Values estimated by a neural network (not simulated directly).

[ML-r2SCAN+rVV10] La5AgSnTe6S4 in Cmcm, #63: effective mass of electrons along the crystallographic c axis = 0.61 mₑ
[ML-r2SCAN+rVV10] HgCd3Te4 in P-4m2: effective mass of electrons along the crystallographic c axis = 0.075 mₑ
[ML-r2SCAN+rVV10] BaAu2F12 in P-4m2, #115: effective mass of electrons along the crystallographic c axis = 1.88 mₑ
[ML-r2SCAN] BaSrCaH6 in Immm, #71: effective mass of electrons along the crystallographic c axis = 0.75 mₑ
[ML-r2SCAN] Sr4PdTi3O12 in P-1: effective mass of electrons along the crystallographic c axis = 0.61 mₑ
[ML-r2SCAN+rVV10] Cs3NaNpPb3Br13 in P-1, #2: effective mass of electrons along the crystallographic c axis = 6.5 mₑ
[ML-r2SCAN+U] MnCo7Ag4Mo4O24 in P-1: effective mass of electrons along the crystallographic c axis = 9.1 mₑ
[ML-r2SCAN] BaTi4N6 in Cmcm, #63: effective mass of electrons along the crystallographic c axis = 2.47 mₑ
[ML-r2SCAN+rVV10] Lu6Mg3O2N2Se6F2 in P-1, #2: effective mass of electrons along the crystallographic c axis = 1.29 mₑ
[ML-r2SCAN+rVV10] LiGe6Cl19 in Pmma, #51: effective mass of electrons along the crystallographic c axis = 3.7 mₑ
[ML-r2SCAN] BaAgScSe3 in Cmcm, #63: effective mass of electrons along the crystallographic c axis = 1.71 mₑ
[ML-r2SCAN] Sr2GaRuO6 in C2/m: effective mass of electrons along the crystallographic c axis = 1.61 mₑ
[ML-r2SCAN] AgPF6 in P-31c, #163: effective mass of electrons along the crystallographic c axis = 0.65 mₑ
[ML-r2SCAN] Tb3MnAlS7 in P63: effective mass of electrons along the crystallographic c axis = 1.57 mₑ
[ML-r2SCAN] Sr3Cr2O6 in I4/mmm, #139: effective mass of electrons along the crystallographic c axis = 4.8 mₑ
[ML-r2SCAN] Tl2Bi4Mo4PtO20 in P21: effective mass of electrons along the crystallographic c axis = 3.3 mₑ